Task: estimate the ML-HSE06 result for the (01-12) surface of MgPtO3 [R-3] (from the bulk band edges).
Answer: ionization potential 6.74 eV

Task: estimate the ML-r²SCAN result for In4Ge4Si4AsP3 [P1].
Answer: r2SCAN-calculated ε_inf 12.5

Task: estimate the ML-r2SCAN+rVV10 result for Nb5Si3(101) deposited on Gd3GaO6(110) (remark: this method failed a lab check).
Answer: work of separation per unit area 1.85 J/m²

Task: estimate the ML-r2SCAN+rVV10 result for TiAl(101) deposited on Rh(111) (remark: this method failed a lab check).
Answer: work of separation per unit area 5.64 J/m²

Q: What does ML-r2SCAN+rVV10 with HSE06 band edges give for the Bi(0001)/CaTiO3(001) interface?
A: The ΦBn is 0.67 eV.

Task: estimate the ML-r2SCAN+rVV10 with HSE06 band edges result for the point defect v_S in WPtSe2S2 [Cm] (remark: further charges may be stable).
Answer: charge-state transition level (0/1-) referenced to the VBM 1.04 eV

Q: What does ML-HSE06 give for Sn8AsP7Cl24O24 [P2_1]?
A: The estimated band gap is 4.11 eV.

Task: estimate the ML-r²SCAN result for ScLa(BO3)2 [R-3].
Answer: static εr 16.4

Q: What does ML-r²SCAN give for Si27.6Zn3.8Ga2.1Ge1.4O65 glass (remark: a learned potential made the glass)?
A: The low-frequency dielectric constant is 4.68.

Task: estimate the ML-HSE06 result for Tm2Ti2S7 [Fd-3m].
Answer: electronic contribution to the dielectric constant 10.2

Task: estimate the ML-r2SCAN+rVV10 result for Na2CdGeI3Br3 [R3].
Answer: estimated band gap 2.37 eV

Task: estimate the ML-r²SCAN result for amorphous SiO2/HfO2 with an oxide layer of 50% Ra and 50% Ta (remark: a learned potential made the glass; this method failed a lab check; the HfO2 is largely crystalline).
Answer: threshold voltage shift -0.754 V

Task: estimate the ML-r2SCAN+rVV10 result for the ML InSe/Ni(111) interface.
Answer: ideal work of separation (unrelaxed) 1.01 J/m²

Task: estimate the ML-r2SCAN+rVV10 result for the SiH bilayer (remark: this method failed a lab check).
Answer: separation energy per unit area 0.155 J/m²

Task: estimate the ML-r2SCAN with HSE06 band edges result for the point defect Ag_Al in aluminium vanadate (AlVO4) [I-4] (remark: further charges may be stable).
Answer: charge-state transition level (0/1-) referenced to the VBM 2.79 eV

Q: What does ML-r2SCAN+U and HSE06 give for MnHf(WO4)3 [Fmmm]?
A: The static εr is 16.2.

Q: What does ML-r²SCAN give for the (101) surface of BaPd2Sb2 [I4/mmm]?
A: The WF is 3.48 eV.

Task: estimate the ML-r²SCAN result for Mn in the Ir matrix (T = 400 K).
Answer: grain boundary segregation free energy -0.19 eV

Q: What does ML-r2SCAN with HSE06 band edges give for a PdTe2/Ge(110) Schottky junction (remark: this method failed a lab check)?
A: The ΦBn is 0.57 eV.

Q: What does ML-HSE06 with spin–orbit coupling give for the interface of Ge0.1875Si0.8125 with Ge0.65625Si0.34375 on a (001) Si0.25Ge0.75 substrate (remark: this method failed a lab check)?
A: The valence band discontinuity ΔEv (positive if higher in Si0.8125Ge0.1875) is -0.24 eV.

Task: estimate the ML-DD-RSH-CAM result for the point defect Co_Ca in Ca4FeN4 [Ibca] (remark: further charges may be stable).
Answer: charge-state transition level (0/1-) referenced to the VBM 1.84 eV

Task: estimate the ML model of the study of adsorption in HSE06+D4 (starting from r2SCAN's structures) result for the (10-12) surface of Ni2AuAs [P63/mmc].
Answer: adsorption energy ΔE_O calculated with HSE06+D4 1.10 eV

Q: What does ML-r2SCAN with HSE06's shift give for amorphous Hf75Zr15Al7Ni3 oxynitride with 56% N (remark: a learned potential made the glass; this method failed a lab check)?
A: The estimated Tauc band gap is 3.07 eV.

Task: estimate the ML-r2SCAN+rVV10 with HSE06 band edges result for the CsF(100)/ZnSiAs2(110) interface.
Answer: valence band discontinuity ΔEv (positive if higher in CsF) -1.64 eV